Rough figures, taken from calculations and perturbed at random

monoclinic HfO2, first-neighbour pair formed by a vacancy on the Hf sublattice and Sn occupying one Hf site
functional: approximate HSE06
remark: Sn_Hf–v_Hf(-4) may not be converged; some electrons of Sn_Hf–v_Hf(-6) may be the host's own; Sn_Hf–v_Hf(-6) may not be converged; Sn_Hf–v_Hf can rearrange into a lower defect; the host may rearrange around Sn_Hf–v_Hf(-6)
energy of the -4/-6 transition above the valence band top: 4.71 eV